Properties predicted by machine learning for materials that may not exist (not first-principles results):

- tetragonal Cs4RbAu4 (001) (I4/m, tetragonal): ML-r²SCAN γ_surf 0.12 J m-2
- NiSb2(110) on top of AlN(11-20), fit 4: ML-r2SCAN+rVV10 with HSE06 band edges (remark: this method failed a lab check) electron injection barrier 2.84 eV
- AgCl(100) on top of ZnP2(001): ML-r2SCAN+rVV10 with HSE06 band edges VBM of AgCl relative to ZnP2 -0.71 eV
- interface between a-Dy0.5Ti0.5O1.07N0.46 and Ge: ML-r2SCAN with hybrid band edges, after melting in r2SCAN (remark: this method failed a lab check; 4f levels left out) CBM of Dy0.5Ti0.5O1.07N0.46 relative to Ge 1.48 eV
- Im-3m K(110) on Fm-3m NaCl(100): ML-r2SCAN+rVV10 with HSE06 band edges (remark: this method failed a lab check) electron injection barrier 0.82 eV
- Tc dissolved in Cu at 700 K: ML-r²SCAN grain boundary segregation free energy -0.30 eV
- cubic GaSb (gallium antimonide) (F-43m, cubic), Ga_i: ML-DD-RSH-CAM (remark: further charges may be stable) E(+1/0) - E_VBM 0.97 eV
- Zn3Cu5Ni6Au10 (Cmm2): ML-r²SCAN ΔHf -0.06 eV atom⁻¹
- hexagonal Sr2LaIn4B4N4 (P-6m2, hexagonal), Va_N⁰, N-rich: ML-r²SCAN formation energy E_f 5.44 eV
- tetragonal La4MnGa7Co5Ni2 (I4/mmm, tetragonal): ML-r²SCAN estimated Eg 0.00 eV
- AlN (P63mc), Ti on Al's site: ML-r2SCAN with HSE06 band edges (remark: further charges may be stable) E(0/−1) - E_VBM 5.07 eV
- LaRu2SiP (I4mm): ML-r²SCAN modulus of rigidity (G) 87 GPa